Machine-learning estimates, not calculations

* tetragonal Pt2Si (100)/tetragonal Cu2CdSnS4 (001) interface: ML-r2SCAN+rVV10 (remark: this method failed a lab check: work of separation) ideal work of separation 0.93 J m-2
* rhombohedral NaHF2 (11-20)/tetragonal CuGaSe2 (110) interface: ML-r2SCAN+rVV10 ideal work of separation 0.59 J m-2